Neural-network predictions for known or invented materials

Q: What does ML-HSE06 give for BaSr2S3 (space group P-3m1)?
A: The ion-clamped dielectric constant is 4.3.

Task: estimate the ML-r²SCAN+rVV10 result for the (100) surface of ZnCd2Se3 (space group Cmc21).
Answer: ionization potential 6.1 eV

Q: What does ML-r²SCAN+rVV10 give for ThO$_2$ (110) with a Sb (0001) overlayer (remark: this method failed a lab check)?
A: The W$_{sep}$ is 0.4 J m⁻².

Task: estimate the ML-r²SCAN with HSE06 band edges result for Mo$_8$P$_5$/GaSb (110) (remark: this method failed a lab check).
Answer: Φ$_{Bn}$ 0.4 eV

Q: What does ML-r²SCAN+rVV10 with HSE06 band edges give for a ScGe$_2$ (010)/Ba$_3$P$_4$ (010) stack (remark: this method failed a lab check)?
A: The Φ$_{Bn}$ is 0.5 eV.

Task: estimate the ML-HSE06 result for orthorhombic Sr$_6$FeCoTc$_3$Ni$_2$O$_{18}$ (space group Pmm2, orthorhombic).
Answer: estimated band gap E$_g$ 0.6 eV

Task: estimate the ML-r²SCAN with HSE06's shift result for amorphous As19Se51Te30 (remark: a learned potential made the glass; this method failed a lab check).
Answer: estimated band gap energy by the Tauc method 1.0 eV

Task: estimate the ML-r²SCAN result for tetragonal TiTcO$_4$ (space group I$\bar{4}$m2, tetragonal).
Answer: modulus of rigidity (G) 63 GPa

Task: estimate the ML-r²SCAN result for a PdTl/a-SiO$_2$ gate stack (remark: a learned potential made the glass; this method failed a lab check).
Answer: effective work function 3.8 eV

Task: estimate the ML-r²SCAN result for amorphous Co48B19Fe25Si8 (remark: a learned potential made the glass; the modulus is about 15% above a fully relaxed glass's).
Answer: elastic modulus (E) 183 GPa

Q: What does ML-r²SCAN give for the (0001) surface of Na3LiAg4Xe4O8 (space group R-3)?
A: The ionization potential is 4.6 eV.

Task: estimate the ML-r²SCAN+rVV10 result for monoclinic Ca$_7$Ag$_4$Sb$_6$P$_2$(111) surface (space group C2/m, monoclinic).
Answer: surface formation energy 0.7 J m⁻²